Crystal; Symmetry; Case; Method; Result
Na2CoTeO6; Cc; -; ML-r2SCAN+U; mean phonon frequency 375 cm-1
V2AmYO8; I-4m2, No. 119; -; ML-r2SCAN; widest phonon gap 240 cm-1
Al2Ir2Sc; I4/mmm, No. 139; -; ML-r2SCAN; predicted band gap with spin-orbit coupling 0.00 eV
cadmium aluminum sulfide (CdAl2S4); Pnma, No. 62; -; ML-r2SCAN; vibrational free energy (50 K) 46.1 meV/atom
CrCaRbS3; P21/m, No. 11; -; ML-r2SCAN+rVV10; net moment 0.000 μB/atom
Ba2Na2TeSF2; P4mm; -; ML-r2SCAN; cohesive energy with spin-orbit coupling 4.25 eV/atom
BiSnCa4; P4/mmm, No. 123; -; ML-r2SCAN; reflectance (dip in reflectance) 30.6 %
ordered RbTe0.5Se0.5; Pmmn, No. 59; calculated at 300 K; ML-r2SCAN+rVV10; four phonon percent of heat carrying phonons scattering 15.2